Estimated by a model fitted to DFT

compound & case & theory & remark & result \\
\hline
monoclinic HfO2 & Ag-on-Hf substitution in the first coordination shell of the Sc-on-Hf substitution & estimated HSE06 & shallow levels aren't counted & thermodynamic -2/-3 level above the valence band 2.04 eV \\
β-Ga2O3 & nearest-neighbor pair of In on the Ga site and C replacing a Ga atom & ML-estimated HSE06 & shallow levels aren't counted & +2/+1 ionization level above the VBM 0.43 eV \\
4H-SiC & vacancy left by a missing Si atom as a nearest neighbour of one Sb atom in place of a host Si atom & ML-HSE06 & shallow levels aren't counted & thermodynamic charge transition level (-1/-2) from the valence band 2.31 eV \\
silicon & nearest-neighbor pair of a Te atom occupying a Si site and Hf replacing a Si atom & estimated HSE06 & - & energy lowering upon pairing, Hf_Si(0) + Te_Si(+2) → Hf_Si–Te_Si(+2) 0.43 eV \\
sapphire (aluminum(III) oxide) & complex of substitutional Hf on the Al site and interstitial vanadium & surrogate HSE06 & shallow levels aren't counted & triple donor level (+3/+2) above Ev 3.4 eV \\
tetragonal ZrO2 & C_O–V_O complex in charge state -2 & surrogate r2SCAN & - & kinetic barrier to long-range diffusion 2.74 eV \\